These calculated values have been blurred a little, so none is exact.

Q: What is the approximate HSE trap level Et − Ev (2+/0) for Cl on Te's site next to P on Te's site in zinc-blende CdTe (F-43m) (remark: the host may rearrange around Cl_Te–P_Te(+2))? A: 0.2 eV.
With the approximate HSE functional, the metastable trap level Et − Ev (1−/2−) for C on O's site next to Ta on Hf's site in HfO2 (Pca21) works out to about 5.28 eV.
What does approximate r²SCAN give for the interfacial segregation energy relative to bulk Al0.25Ga0.75As of Te incorporated on the As sublattice at the Al0.25Ga0.75As-on-GaAs(001) interface (0.78×10¹⁴ per cm²)? 0.0 eV.
Checked the approximate HSE binding energy (Fermi level at the valence band maximum, positive means attraction) for an aluminum–silver defect pair (Al_{Zn}–Ag_{Zn}) in zincblende ZnS (F-43m) and got about -0.09 eV.
The approximate HSE number for the metastable trap depth Ec − Et (1+/0) of Si on Al's site next to a vacancy of O in alpha-Al2O3 (R-3c) (remark: Si_Al–v_O can rearrange into a lower defect) is about 1.3 eV.
The approximate HSE result for the trap depth Ec − Et (2+/0) of Sn on In's site next to a vacancy of As in CuAu-I ordered InGaAs2 (P-4m2, an ordered alloy) is 0.6 eV.
Applied to an yttrium–carbon defect pair (Y_{Hf}–C_{O}) in monoclinic ordered Hf0.5Zr0.5O2 (Pc, an ordered alloy), approximate r²SCAN gives the trap level Et − Ev (1+/1−) as 2.50 eV.
The approximate HSE06 (Ansatz, on a learned potential's structure, coarse mesh) data give the average segregation energy per defect for the H-decorated Σ3(111) GB in W (interstitial position 1) as about -1.20 eV.
We report the approximate r2SCAN+rVV10 interfacial work of separation for AgInS2(110)/Pb2O3(10-1) as about 1.07 J/m2.
As for V_{N}-mediated O_{N} diffusion in zincblende BN (F-43m, charge state +2) (remark: The guest and the vacancy have formal charges of one sign, so they may repel, and be kept together only by the definition), the migration barrier for 3D diffusion with approximate HSE comes out at about 7.07 eV.
Method: approximate r²SCAN; property: trap level Et − Ev (1−/2−); structure: a niobium–nitrogen defect pair (Nb_{Zr}–N_{O}) in baddeleyite (ZrO2); value: about 4.1 eV.
Approximate HSE binding energy (La_{Hf}^{1-} + W_{Hf}^{1-} ⇌ (La_{Hf}–W_{Hf})^{2-}, positive means attraction) for a tungsten–lanthanum defect pair (W_{Hf}–La_{Hf}) in monoclinic ordered Hf0.5Zr0.5O2 (Pc, an ordered alloy): about 0.15 eV.
Approximate PBE0 binding energy (Ge_{Si}^{1-} + Sn_{Si}^{1-} ⇌ (Ge_{Si}–Sn_{Si})^{2-}, positive means attraction) for a tin–germanium defect pair (Sn_{Si}–Ge_{Si}) in low quartz (SiO2) (remark: the host may rearrange around Ge_Si–Sn_Si(-2); a lower state of Ge_Si–Sn_Si(-2) may be missing): 0.48 eV.
For a sulfur–gallium defect pair (S_{N}–Ga_{Al}) in wurtzite AlN (P63mc), the approximate r²SCAN lowest calculated energy vs. the NN pair (charge +1, separation 3.08 Å) is about 0.2 eV.
The approximate r²SCAN functional places the binding energy (N_{O}^{1-} + V_{O}^{2+} ⇌ (N_{O}–V_{O})^{1+}, positive means attraction) for a vacancy–nitrogen defect pair (V_{O}–N_{O}) in zircon (ZrSiO4) (remark: N_O–v_O(+1) has rearranged away from the named sites) at about 1.82 eV.
